- Rb₂Np₂ZrS₆ (space group C2/m): ML-r²SCAN+rVV10 shifted to the HSE06 gap estimated onset–gap separation (E_onset − E_gap) 0.097 eV
- Be₃TeSe₂ (space group Cmc2₁): ML-r²SCAN+rVV10 shifted to the HSE06 gap estimated onset–gap separation (E_onset − E_gap) 1.028 eV
- Dy₇P₇Se₁₄SO₁₀ (space group P1): ML-r²SCAN+rVV10 shifted to the HSE06 gap (remark: 4f levels left out) estimated onset–gap separation (E_onset − E_gap) 0.258 eV
- K2Pu(BiO3)2 (space group R-3m): ML-r²SCAN shifted to the HSE06 gap estimated onset–gap separation (E_onset − E_gap) 0.292 eV